These calculated values have been blurred a little, so none is exact.

The approximate r²SCAN data give the upper-bound migration barrier for 2D percolation within the (0 1 0) plane for W migration by the interstitial mechanism in HfZrO4 (Pc, ordered ferroelectric, charge +2) as about 3.34 eV.
In the case of interstitial S (S_i) diffusion in α-quartz GeO2 (P3121, q=0), the three-dimensional diffusion barrier (upper limit) from approximate r²SCAN is 1.49 eV.
Density functional theory with approximate r²SCAN puts the three-dimensional diffusion barrier (upper limit) for diffusion of Ga-site Mg via Ga vacancies in β-Ga2O3 (C2/m, q=-4) (remark: The guest and the vacancy have formal charges of one sign, so they may repel, and be kept together only by the definition) at about 2.82 eV.
The three-dimensional diffusion barrier (upper limit) for interstitial Cr (Cr_i) diffusion in α-quartz SiO2 (P3221, q=+2, unpaired electrons: 4), according to approximate r²SCAN, is about 1.64 eV.
The three-dimensional diffusion barrier (upper limit) obtained with approximate r²SCAN for interstitial S (S_i) diffusion in polar orthorhombic HfO2 (Pca21, q=-2) is 2.20 eV.
For interstitial Cu (Cu_i) diffusion in orthorhombic YF3 (Pnma, q=+1), the three-dimensional diffusion barrier (upper limit) at the approximate r²SCAN level of theory is about 1.2 eV.
We consider interstitial H (H_i) diffusion in monoclinic ZrO2 (P21/c, q=+1), for which the approximate r²SCAN three-dimensional diffusion barrier (upper limit) is about 1.31 eV.
The approximate r²SCAN data give the three-dimensional diffusion barrier (upper limit) for In migration by the interstitial mechanism in GeO2 (P3121, α-quartz, charge +1) (remark: The lowest form's or the saddle's largest moves, in the smaller cell and then in HSE06, add up to over 0.8 Å, so HSE06's value is less sure) as about 1.40 eV.
